TlBiS2 (Cc)
functional: ML-DFT-HSE06
estimated E_gap: 1.30 eV

K5AlInTe3S2 (R3m)
functional: ML-DFT-r2SCAN
r2SCAN electronic dielectric constant: 4.49

Y3CuSnS7 (P6_3)
functional: ML-DFT-r2SCAN
remark: without LO-TO splitting
highest-frequency Γ mode without LO–TO splitting: 391 cm^-1

C11H11ClN2O4 (P21), neutral O vacancy, O-rich
functional: ML-DFT-r2SCAN
defect formation enthalpy ΔHf: 1.36 eV

Sc35Bi7MoPb14 (Pbam)
functional: ML-r2SCAN+rVV10
estimated E_gap: 0.00 eV

Mn5Tl2NiF14 (P-3)
functional: ML-r2SCAN+U+rVV10
ΔHf: -2.66 eV atom⁻¹

orthorhombic CrB(010) deposited on cubic AlSb(110)
functional: ML-r2SCAN+rVV10
remark: this method failed a lab check
work of separation: 2.71 J m⁻²

InAlAs2(001)–Sc5Si3 interface
functional: ML-r2SCAN with HSE06 band edges
remark: this method failed a lab check
n-type Schottky barrier height: 0.34 eV

In0.5Ga0.5As/InAs0.6875P0.3125 on InP(110)
functional: ML-HSE06 + spin-orbit coupling
remark: this method failed a lab check
CBO (InAs0.6875P0.3125 − In0.5Ga0.5As): 0.04 eV

YbRh2Ge2 (I4/mmm), (301) surface
functional: ML-DFT-r2SCAN
WF: 4.04 eV

Ba4AsPI2O8 (P-1)
functional: ML-DFT-r2SCAN
mh*: 2.73 m0

Be12VGa2O15 (C2/m), (001) surface
functional: ML-r2SCAN+U+rVV10
surface energy: 0.56 J m⁻²

a-W43B43Ir9Mo5
functional: ML-DFT-r2SCAN
remark: a learned potential made the glass; the modulus is about 15% above a fully relaxed glass's
tensile modulus: 282 GPa

InCrO4 (Cmcm), (001) surface, from the bulk band edges
functional: ML-DFT-HSE06
VBM depth below vacuum: 6.96 eV

Zr2CuN (Cmcm)
functional: ML-DFT-PBEsol
electrical resistivity at 300 K: 52 uOhm cm

CsSiNbS5 (P-1)
functional: ML-r2SCAN+rVV10
mh*: 2.10 m0